Estimates for ideal, clean interfaces

| formula | method | work of separation [J/m2] |
|---|---|---|
| Gd2BiO2 (001) (I4/mmm)/YNi2 (100) (Fd-3m) | ML-r2SCAN+rVV10 | 2.44 |